# A fitted model's guesses for materials that may not exist

## orthorhombic InPtSr [Pnma]
ML-r²SCAN results
remark: without LO-TO splitting
highest Γ-point phonon frequency: 156 cm^-1

## Ag6(PF6)F6 [R-3]
ML-r²SCAN results
remark: without LO-TO splitting
highest Γ-point phonon frequency: 792 cm^-1